For Al1 O6 Rh1 Sr3: ML-estimated ΔH_f ≈ -2.79 eV/atom
RuPt3 displays an ML-estimated formation energy of 0.14 eV/atom.
diphosphorus trisulfide (P₂S₃)'s room-temperature ML-estimated formation enthalpy per atom is -0.22 eV/atom.
The reference value for the ML-estimated energy of formation of C2 Rh3 is -0.07 eV atom⁻¹.
In addition, the ML-estimated energy of formation of Dy1 Hg3 is -0.44 eV/at..
The ML-estimated formation enthalpy of O5 Sb2 Zn2 is roughly -1.65 eV/atom.
# ML-estimated enthalpy of formation of B1 O2: -1.92 eV/atom
The ML-estimated enthalpy of formation ΔH_f of Y₀.₈₂Zr₀.₁₈ (P6₃/mmc, no. 194) takes the value -0.05 eV/atom.
Answer: the room-temperature ML-estimated formation enthalpy of Ba3 Ce1 Sb7 Zn6 is -0.79 eV/atom.
At 300 K, Cu2 Ga1 Hf1 has an ML-estimated heat of formation of -0.40 eV/atom.
Assume the ML-estimated enthalpy of formation from the elements of osmium tetrabromide (OsBr₄) is -0.34 eV/atom.
Caption: O2 Y3 unit cell. ML-estimated enthalpy of formation from the elements: -2.34 eV per atom.